# Learned estimates of DFT results for known or invented materials (not first-principles results)

Calculations on the junction between Ga<sub>0.75</sub>In<sub>0.25</sub>N and Al<sub>0.9375</sub>In<sub>0.0625</sub>N, pseudomorphic on AlN(0001) with ML-HSE06+SOC (remark: this method failed a lab check) yield an E<sub>v</sub>(In<sub>0.25</sub>Ga<sub>0.75</sub>N) - E<sub>v</sub>(In<sub>0.0625</sub>Al<sub>0.9375</sub>N) of 1.04 eV.